# Estimates from a network trained on simulations for known or invented materials

Q: What does ML-r²SCAN with HSE06 band edges give for interstitial O in MgTiO3 [Ibca] (remark: further charges may be stable)?
A: The ε(0/1+) − E_v is 1.29 eV.

Q: What does ML-DFT-HSE06 give for Ni on V's site in V2O5 [Cc] (remark: further charges may be stable)?
A: The ε(1-/0) − E_v is 1.50 eV.

Q: What does ML-DFT-r2SCAN give for Ti3Cu4/InAs(110)?
A: The interface energy is -0.16 J m⁻².

Q: What does ML-DFT-r2SCAN give for Tl3AgCr4O14 [Cc]?
A: The enthalpy of formation is -1.60 eV atom⁻¹.